Formula & Space group & Functional & Result \\
\hline
tetragonal Ti-Ru-Ga compound Ti$_{2}$RuGa$_{2}$ & P4/mbm & ML-DFT (r2SCAN) & interband ε$_{2}$ at 2 eV 25.7 \\
hexagonal Y-Pt-Al compound Y$_{2}$Pt$_{3}$Al & P6$_{3}$/mmc & ML-DFT (r2SCAN) & electronic density of states N(E$_{F}$) with SO coupling 0.520 per eV per atom \\
MgGa12Cu7 & R-3 & ML-DFT (r2SCAN) & interband ε$_{2}$ at 0.5 eV 157 \\
V3UTe2Cl6 & P21/c & ML-r2SCAN+rVV10 & bulk modulus (K) 23 GPa \\